Estimates from a network trained on simulations (not simulated directly)

glassy Si30.9B5.9O48.7N14.6; ML-r²SCAN+rVV10 (remark: a learned potential made the glass); Young modulus: 89 GPa
In3Ni on top of a-SiO2; ML-r²SCAN (remark: a learned potential made the glass); unrelaxed work of separation: 0.04 J/m²
glassy Al-Zr-Li-Ba-O (cation ratio Al:Zr:Li:Ba = 34:34:23:9); ML-r²SCAN (remark: a learned potential made the glass); static k value: 13.9
CuPd(110) on BaO-ended BaTiO3(001) (cubic perovskite structure); ML-r²SCAN+rVV10 with HSE06 band edges; Ec − EF at the interface: 1.97 eV